Surrogate-model predictions for real and hypothetical materials (not calculations):

ML-r2SCAN run on calcium aluminum sulfide (Ca5Al2S6) (space group Pbam) finished: volumetric mass density = 2.49 g cm⁻³
ML-r2SCAN run on SrCoIrPt2 (space group I-4m2) finished: D(EF) with spin-orbit interaction = 0.629 per eV per atom
ML-r2SCAN run on RbBSe2 (space group Cm), at 300 K finished: frequency at which the normalised accumulated lattice thermal conductivity reaches 90% = 130 cm⁻¹
ML-r2SCAN+rVV10 with HSE06 band edges run on Cu2CdGeTeSe3 (space group Cm), F on Te's site, in the growth that favours it most (remark: further charges may be stable) finished: ΔEf(q = +1) with the Fermi energy at the VBM = 0.89 eV
ML-r2SCAN run on Zr2MoAg3 intermetallic (space group P4/mmm) finished: maximum plasma frequency = 4.85 eV
ML-r2SCAN+rVV10 with HSE06 band edges run on Zn2OSe (space group P-4m2), point defect Se_O, in the growth that favours it most (remark: further charges may be stable) finished: ΔEf(q = 0) with the Fermi energy at the VBM = 0.65 eV
ML-r2SCAN+rVV10 run on ordered Mg0.25Hg0.25Zn0.5Te (space group I-42m) finished: transverse sound velocity = 1.75 km s⁻¹
ML-r2SCAN run on CuPdSn4 intermetallic (space group C2/m) finished: small-sphere absorption in water over the 700–1350 nm range = 2.43 μm²/μm³